Estimates, from a fitted model

Table. ML-estimated Debye temperature [K].
Pb1.2Bi0.8Pd, 150
SnRuRh2, 320
I4mm LaIrSi0.25Ge2.75, 300
Si0.02Pb0.98, 100
DyCoB2, 520
TmMnGe3, 300
NbAlB, 640
Im-3m Nb0.7Ir0.3, 340